compound, symmetry, functional, Debye temp. (from avg. phonon frequency) [K]
Tl3VO5, P4/nmm, ML-r2SCAN+U, 535
Cs₂ZnSiTe₄, #70, ML-r2SCAN+rVV10, 220
InSc₃O₆, #8, ML-r2SCAN meta-GGA, 690
BiMgVS₅, #14, ML-r2SCAN meta-GGA, 415
AlW₃N₆, #193, ML-r2SCAN meta-GGA, 842
Cu2GeTe3, Imm2, ML-r2SCAN+rVV10, 250
Nd₃TaO₇, #38, ML-r2SCAN meta-GGA, 601
MnS(PS4), P4/n, ML-r2SCAN+U+rVV10, 502
zincblende Sn₀.₅Ge₀.₅, -, ML-r2SCAN meta-GGA, 289
BaMgSbF, #129, ML-r2SCAN meta-GGA, 300
TlAcTe₂, #5, ML-r2SCAN+rVV10, 138
Zn2PtRu3O12, Cmmm, ML-r2SCAN+U, 707